Estimated by a model fitted to DFT

At the ML-estimated r²SCAN+rVV10 level, Pmmn Cu3Al(021) on I4/mcm Hf2Ge(101) shows a work of separation of 3.26 J/m^2.
At the ML-estimated r²SCAN+rVV10 level, Pm-3n Nb3Au(110) on Fm-3m CoSi2(110) shows a work of separation of 4.15 J/m^2.
According to ML-estimated r²SCAN+rVV10, Sb(0001) on V2C(111) (ζ-Fe2N structure) (remark: this method has passed no lab check, and failed one on pairs that react) has a work of separation of 1.9 J/m^2.
At the ML-estimated r²SCAN+rVV10 level, Pm-3m SrTl(110) on Fm-3m CaF2(110) (remark: this method failed a lab check: work of separation) shows a work of separation of 1.23 J/m^2.
At the ML-estimated r²SCAN+rVV10 level, C49 ZrSi2(001) covered by tetragonal InBi(102) shows a work of separation of 1 J/m^2.
According to ML-estimated r²SCAN+rVV10, Fm-3m LaS(100) on Pnnm OsAs2(101) (remark: this method failed a lab check: work of separation) has a work of separation of 1.86 J/m^2.
According to ML-estimated r²SCAN+rVV10, bcc Ta(110) covered by cubic TmMg(110) has a work of separation of 3.14 J/m^2.
At the ML-estimated r²SCAN+rVV10 level, Pm-3m TmIn3(100) on Fm-3m Cs2SnCl6(100) (remark: this method failed a lab check: work of separation) shows a work of separation of 0.32 J/m^2.
At the ML-estimated r²SCAN+rVV10 level, CsCl-type YbIn(111) covered by L12 ScRh3(111) shows a work of separation of 3.28 J/m^2.
At the ML-estimated r²SCAN+rVV10 level, hexagonal Ru(10-10) covered by α-Po(100) shows a work of separation of 2.6 J/m^2.
At the ML-estimated r²SCAN+rVV10 level, cubic K2PtCl6(110) covered by hexagonal YB2(10-11) (remark: this method failed a lab check: work of separation) shows a work of separation of 1.77 J/m^2.
According to ML-estimated r²SCAN+rVV10, L12 NbRh3(100) covered by body-centered tetragonal In(001) has a work of separation of 3.38 J/m^2.
At the ML-estimated r²SCAN+rVV10 level, R3m RbIO3(11-20) on F-43m GaN(110) shows a work of separation of 1.03 J/m^2.
At the ML-estimated r²SCAN+rVV10 level, fcc Co(111) covered by hexagonal Pd2Si(0001) shows a work of separation of 3.51 J/m^2.
According to ML-estimated r²SCAN+rVV10, fcc Ag(111) covered by tetragonal TiSb2(101) has a work of separation of 1.59 J/m^2.
According to ML-estimated r²SCAN+rVV10, rhombohedral KLaTe2(10-14) covered by palmierite-type Ba3V2O8(01-12) has a work of separation of 0.55 J/m^2.
According to ML-estimated r²SCAN+rVV10, hexagonal YGa2(10-11) covered by cubic TiC(100) has a work of separation of 1.8 J/m^2.
At the ML-estimated r²SCAN+rVV10 level, R32 Ni3Se2(11-20) on P4132 Nb3Al2C(110) shows a work of separation of 4.36 J/m^2.
At the ML-estimated r²SCAN+rVV10 level, cubic Li2S(111) covered by orthorhombic PdSi(101) (remark: this method failed a lab check: work of separation) shows a work of separation of 0.6 J/m^2.
According to ML-estimated r²SCAN+rVV10, Im-3m Na(100) on P42/mnm MgTa2O6(100) (remark: this method failed a lab check: work of separation) has a work of separation of 0.8 J/m^2.
According to ML-estimated r²SCAN+rVV10, TiSi2(010) [Cmcm] covered by cubic ZrB12(100) has a work of separation of 4.11 J/m^2.
According to ML-estimated r²SCAN+rVV10, Cu(001) on YSi(111) (CrB structure) (remark: this method has passed no lab check, and failed one on pairs that react) has a work of separation of 2.38 J/m^2.
At the ML-estimated r²SCAN+rVV10 level, hexagonal Pt2Si3(10-10) covered by fcc Au(100) shows a work of separation of 2.34 J/m^2.
According to ML-estimated r²SCAN+rVV10, P63/mmc Ti2InN(0001) on Fm-3m CaF2(110) (remark: this method failed a lab check: work of separation) has a work of separation of 0.82 J/m^2.